Surrogate-model predictions

We ran ML-estimated HSE06 on the Se_{O}-Fe_{i} complex in ferroelectric orthorhombic HfO2 and found that its association energy (neutral pair from neutral constituents, positive = bound) is 0.43 eV.